Machine-learning estimates for materials that may not exist (not simulated directly):

ML-r2SCAN+rVV10 gives Mg2ZnP2 [Ibam, #72] an estimated gap slope with log volume of 1.17 eV.